Estimates for ideal, clean interfaces

{"compound": "Immm Rb2PtS2(013) on P21/c TaON(11-1)", "method": "estimated r2SCAN+rVV10", "work of separation per unit area [J m-2]": 1.06}
{"compound": "ZrO2(111) (Fm-3m) on PbF4(001) (I4/mmm)", "method": "estimated r2SCAN+rVV10", "work of separation per unit area [J m-2]": 0.66}
{"compound": "Ta2Si(112) (I4/mcm) on InF3(0001) (R-3c)", "method": "estimated r2SCAN+rVV10", "remark": "this method failed a lab check: work of separation", "work of separation per unit area [J m-2]": 2.24}
{"compound": "V8N(100) (P42/mnm) on Zn2SnO4(001) (Imma) [spinel (100)]", "method": "estimated r2SCAN+rVV10", "remark": "this method failed a lab check: work of separation", "work of separation per unit area [J m-2]": 3.14}